Estimated by a model fitted to DFT

Calculations on Fm-3m Al(111) on Pm-3m ScAl3(100) with ML-r2SCAN+rVV10 yield a work of separation (WoS) of 1.98 J/m^2. With ML-r2SCAN+rVV10, we obtain for the trigonal Ti2O(0001)/cubic ZnS(110) interface (remark: this method failed a lab check: work of separation) a work of separation (WoS) of 2.74 J/m^2. Calculations on CoAl(110) on top of scheelite-structured BaWO4(001) with ML-r2SCAN+rVV10 (remark: this method failed a lab check: a work of adhesion's change between two substrates) yield an interfacial cleavage energy of 0.54 J/m^2. With ML-r2SCAN+rVV10, we obtain for Fm-3m Al(100) on I-4 Cu2ZnGeTe4(100) (remark: this method failed a lab check: work of separation) a work of separation (WoS) of 0.95 J/m^2. With ML-r2SCAN+rVV10, we obtain for Fm-3m Ag(100) on Im-3m Cs(111) a work of separation (WoS) of 0.69 J/m^2. With ML-r2SCAN+rVV10, we obtain for P63mc KSnAs(10-10) on Pm-3m KZnF3(100) a work of separation (WoS) of 0.69 J/m^2. Calculations on Fm-3m Cu(100) on Cmcm InI(111) with ML-r2SCAN+rVV10 (remark: this method failed a lab check: work of separation) yield a work of separation (WoS) of 1.04 J/m^2. Calculations on Sc(0001) on AlF3(11−20) (rhombohedral trifluoride structure) with ML-r2SCAN+rVV10 (remark: this method failed a lab check: a work of adhesion's change between two substrates) yield an interfacial cleavage energy of 1.33 J/m^2. Calculations on the cubic LaCd(110)/spinel ZnAl2S4(110) interface with ML-r2SCAN+rVV10 (remark: this method failed a lab check: work of separation) yield a work of separation (WoS) of 1.33 J/m^2. Calculations on the cubic TmAu(110)/rock-salt NaH(100) interface with ML-r2SCAN+rVV10 (remark: this method failed a lab check: work of separation) yield a work of separation (WoS) of 0.82 J/m^2. With ML-r2SCAN+rVV10, we obtain for the cubic InP(110)/tetragonal RuIn3(101) interface a work of separation (WoS) of 1.62 J/m^2. With ML-r2SCAN+rVV10, we obtain for the hexagonal TiSe(10-10)/cubic Mo3Ga(100) interface a work of separation (WoS) of 2.62 J/m^2.